Surrogate-model predictions

crystal & space group & case & method & result \\
\hline
HfO2 & Pca21 & Pd interstitial in the +2 charge state, polar orthorhombic & surrogate r2SCAN & activation energy for migration 2.28 eV \\
4H-SiC & - & substitutional Zr on the C site and the S_C substitutional defect on neighbouring sites & surrogate HSE06 & binding energy of the pair in charge state 0 0.41 eV \\